# Predictions of a model fitted to DFT for real and hypothetical materials (not first-principles results)

an ML model of a dielectric-dependent hybrid + SOC run on β-(InxGa1−x)2O3 (x = 0.25)/β-(AlxGa1−x)2O3 (x = 0.625) heterostructure grown on β-Al0.25In0.25Ga1.5O3(010) (remark: this method failed a lab check) finished: hole barrier from the first layer into the second = 0.09 eV
an ML model of a dielectric-dependent hybrid + SOC run on SrZr0.25Ti0.75O3/LaAl0.25Sc0.75O3 on PbTiO3(001) (remark: this method failed a lab check) finished: hole barrier from the first layer into the second = -0.04 eV
an ML model of a dielectric-dependent hybrid + SOC run on BiScO3/BaHf0.75Ti0.25O3 on Ba0.5Ca0.5ZrO3(001) (remark: this method failed a lab check) finished: hole barrier from the first layer into the second = 0.80 eV
an ML model of a dielectric-dependent hybrid + SOC run on LaScxY1−xO3 (x = 0.75)/SrHfxTi1−xO3 (x = 0.25) heterostructure grown on LaLuO3(001) (remark: this method failed a lab check) finished: hole barrier from the first layer into the second = -0.29 eV